Machine-learned estimates follow: all values approximate what the named method would give, and none is a calculation or measurement. Some random noise has been added.

Applied to Al-terminated 211 MAX-structured Ti2AlC(0001) covered first with 0.43 ML of Si and then with Pb(111) (remark: this method has passed no lab check, and failed one on pairs that react), ML-predicted r2SCAN+rVV10 gives the interfacial work of separation as about 1.0 J m⁻².
Question: For a monovacancy with two Mg substituted in its first shell in Si-I with an interstitial Ni atom attached (remark: all defects neutral), what is the binding energy of the added interstitial in ML-predicted HSE06? Answer: about 1.9 eV.
We report the ML-predicted r2SCAN+rVV10 relaxed separation energy per unit area for the CuPd(110)/delafossite-structured PtCoO2(11-20) stack with S at a dose of 1.1e15 cm^-2 between the layers (remark: this method has passed no lab check, and failed one on pairs that react) as 1.7 J m⁻².
If ML-predicted r²SCAN is used for orthorhombic perovskite-structured LaGaO3(010) covered first with 3/4 ML of Cl and then with Ag(111) (remark: not checked against measurements), the resulting interfacial work of separation (both surfaces relaxed, impurity retained by the one that binds it more strongly) is 0.7 J m⁻².
In the ML-predicted HSE06 description of Re on Cd's site next to interstitial vanadium in zinc-blende CdTe (F-43m), the pairing energy for neutral defects (energy released on pairing) is about 2.7 eV.
What does ML-predicted HSE06 give for the E_bind (positive = bound) for neutral pair from neutral constituents of Sc on Ge's site next to Ta on Ge's site in zinc-blende SiGe (F-43m, an ordered alloy)? about 1.4 eV.
The ML-predicted r²SCAN functional places the film-substrate work of separation (including relaxation, with the impurity remaining on the surface where it is more stable) for Ba(110) in contact with bixbyite-structured Sc2O3(110) across an interface containing F at a coverage of 1.88 ML (remark: not checked against measurements) at about 1.2 J m⁻².
Modelling a single vanadium interstitial located at the SiGe(001)/HfC boundary (remark: an idealized interface) with ML-predicted r²SCAN, one finds that the segregation energy (best interface site versus semiconductor bulk, negative values favour pile-up) is -2.3 eV.
At the ML-predicted r²SCAN level, the solute segregation energy (energy with the dopant at its preferred interface site less that with it in the semiconductor) for an extra Au atom between lattice sites at an interface site in the Au/Ge(111) stack (remark: an idealized interface) is -1.34 eV.
Applied to the complex formed when an extra Co atom between lattice sites joins a complex of one vacancy and three In on adjoining lattice sites in diamond cubic elemental silicon, ML-predicted HSE06 gives the attachment energy (one extra neutral interstitial joining a neutral cluster, positive if bound) as 1.52 eV.
In the case of a substitutional Sr atom adjacent to the Co interstitial in diamond cubic Si, the binding energy (positive if they attract) (between neutral defects) from ML-predicted HSE06 is 2.3 eV.
As for the (Re_B + Zn_i) complex in zinc blende BN, the binding energy (positive if they attract) (between neutral defects) with ML-predicted HSE06 comes out at 0.12 eV.
